Machine-learning estimates, not calculations

Within ML-r2SCAN+rVV10, P-3m1 Mg3Sb2(0001) on R-3m Sr2NBr(0001) is found to have an interfacial work of separation of 0.33 J/m2. Fdd2 PdF4(100) on Cmc21 Si2N2O(100) was studied in ML-r2SCAN+rVV10, where its interfacial work of separation equals 3.37 J/m2.